Estimates, from a fitted model

compound | ML-estimated Debye temperature θ_D [K]
CaNaAs 328
hexagonal Cr2BO (space group P63/mmc) 699
OIn2 215
SiTe1.62S0.38 145
YSi3Cu 455
LaFe0.2Cu0.8AsO0.85 282
Ti2Sn2As2OF2 247
HfCuAl3 423
SeBi3 146
BaMn2Fe2Sn4 251
CeNbZr 175
Si0.8Ge0.2C 996
Ba0.85Pt0.8Ir3.2As12 306
Co0.17Cu0.83 352
Pb2GaH4 150
Cu2.95Ag0.05PSe4 259